ML estimates for materials that may not exist (not first-principles results)

Formula & Symmetry & Method & Spin-orbit-corrected cohesive energy E$_{coh}$ [eV/atom] \\
\hline
Ni$_{5}$Si$_{2}$Y & No. 71 & ML-r2SCAN & 5.13 \\
B$_{7}$Bi$_{2}$In$_{7}$O$_{7}$S$_{2}$Te$_{8}$ & No. 2 & ML-r2SCAN & 4.27 \\
AgRu$_{2}$Sc$_{5}$ & No. 140 & ML-r2SCAN & 4.79 \\
GaIr$_{5}$Rh$_{4}$SbSr$_{4}$ & No. 65 & ML-r2SCAN & 4.76 \\